Rough figures, taken from calculations and perturbed at random

A Si_Hf substitution paired with an extra, interstitial O atom in HfO2 (space group Pca21) was studied in approximate HSE06, where its binding energy (attraction positive) for Si_Hf(0) + O_i(-2) → Si_Hf–O_i(-2) equals 0.88 eV.